Estimates, from a fitted model

For each compound: ML-estimated band-gap energy [electron volts]; ML-estimated formation enthalpy [eV per atom]; ML-estimated volume per atom [Å³]; ML-estimated thermal conductivity [W/(cm K)]; ML-estimated bulk modulus [GPa]
Tl0.68Ag0.3AlTe1.7Se0.3 1.51, -0.53, 31, 0.00380, 23.8
Sr2ZnO2Ni2Te2 0.93, -1.50, 18.9, 0.0336, 64
Tl2Mo2Se3S12 1.62, -0.35, 24, 0.0101, 20.1
MnS0.216O1.944H0.32 3.78, -1.88, 11.2, 0.0205, 93
Tl3In0.25Bi0.75Cl6 3.02, -1.11, 30, 0.00267, 20.6
Ag2Eu0.71Rb1.29Ta3O10 (#139) 2.76, -2.59, 13.8, 0.0204, 131
BaLa2S2F4 3.50, -3.65, 19.2, 0.0204, 80
Sr3N0.92O0.06Sb0.9V0.1 1.01, -1.10, 27, 0.0145, 52